# Learned estimates of DFT results for real and hypothetical materials

ML-r2SCAN meta-GGA run on Co2WIn intermetallic (Fm-3m) finished: speed of longitudinal sound waves = 5.07 km/s
ML-r2SCAN meta-GGA run on Ti4Cr3Co2Ir3 intermetallic (I4/mmm) finished: cohesive energy per atom = 5.52 eV/atom
ML-HSE06 hybrid DFT run on BaYCuTe3 (barium yttrium copper telluride) (Cmcm), Pr incorporated on the Ba sublattice (Pr_Ba) (remark: further charges may be stable; 4f levels left out) finished: E_CBM - E(+/0) = 0.05 eV
ML-r2SCAN+rVV10 shifted to the HSE06 gap run on C27H34N6RuIn3 (R3) finished: refractive index perpendicular to the c axis at 589 nm = 1.85